Output of a DFT surrogate for real and hypothetical materials

CdCoGe2P4 in I-4, Co on Cd's site, in the growth that favours it most; ML-r2SCAN with HSE06 band edges (remark: further charges may be stable); formation energy ΔEf with the Fermi level at the center of the bandgap 0.92 eV
LiAgSb2Se4 in P21/m, Mg on Sb's site, in the growth that favours it most; ML-r2SCAN with HSE06 band edges (remark: further charges may be stable); formation energy ΔEf with the Fermi level at the center of the bandgap 0.28 eV
IrSbTe in P21/c, N on Te's site, in the growth that favours it most; ML-r2SCAN with HSE06 band edges (remark: further charges may be stable); formation energy ΔEf with the Fermi level at the center of the bandgap 4.76 eV
Pa2O5 in C2/m, N on O's site, in the growth that favours it most; ML-r2SCAN with HSE06 band edges (remark: further charges may be stable); formation energy ΔEf with the Fermi level at the center of the bandgap 1.84 eV
MgBeTe2 in #31, Be(i), growth conditions most conducive to defect formation; ML-r2SCAN+rVV10 with HSE06 band edges (remark: further charges may be stable); formation energy ΔEf with the Fermi level at the center of the bandgap 2.66 eV
Mg2ZnO3 in #164, Cl(O), growth conditions most conducive to defect formation; ML-r2SCAN with HSE06 band edges (remark: further charges may be stable); formation energy ΔEf with the Fermi level at the center of the bandgap 2.09 eV
SrWO4 in #88, F(O), growth conditions most conducive to defect formation; ML-r2SCAN with HSE06 band edges (remark: further charges may be stable); formation energy ΔEf with the Fermi level at the center of the bandgap 0.62 eV
Li9B7Se15 in #2, Li(i), growth conditions most conducive to defect formation; ML-r2SCAN with HSE06 band edges (remark: further charges may be stable); formation energy ΔEf with the Fermi level at the center of the bandgap 1.04 eV
Cu2ZnSiSe4 in #31, vanadium on the Si site, growth conditions most conducive to defect formation; ML-r2SCAN with HSE06 band edges (remark: further charges may be stable); formation energy ΔEf with the Fermi level at the center of the bandgap 0.94 eV
LiSi2As3 in #36, H(i); an ML model of the study of a defect (r2SCAN+rVV10, against HSE06's band edges) (remark: further charges may be stable); defect formation enthalpy at mid-gap EF under the growth conditions most favourable to the defect 1.49 eV
ordered Mg0.2Zn0.8O in #119, N(O), growth conditions most conducive to defect formation; ML-r2SCAN with HSE06 band edges (remark: further charges may be stable); formation energy ΔEf with the Fermi level at the center of the bandgap 2.44 eV
SnZrO4 in #2, Zr(i), growth conditions most conducive to defect formation; ML-r2SCAN with HSE06 band edges (remark: further charges may be stable); formation energy ΔEf with the Fermi level at the center of the bandgap 1.87 eV
MgS in #216, Mg(i), growth conditions most conducive to defect formation; ML-r2SCAN+rVV10 with HSE06 band edges (remark: further charges may be stable); formation energy ΔEf with the Fermi level at the center of the bandgap 0.31 eV
RbTlGeSe2S in #12, Sc(Ge), growth conditions most conducive to defect formation; ML-r2SCAN with HSE06 band edges (remark: further charges may be stable); formation energy ΔEf with the Fermi level at the center of the bandgap 0.87 eV
SrMg2S3 in #164, Br(S), growth conditions most conducive to defect formation; ML-r2SCAN with HSE06 band edges (remark: further charges may be stable); formation energy ΔEf with the Fermi level at the center of the bandgap -0.59 eV
TiO2 in #14, C(O); an ML model of the study of a defect (r2SCAN, against HSE06's band edges) (remark: further charges may be stable); defect formation enthalpy at mid-gap EF under the growth conditions most favourable to the defect 3.23 eV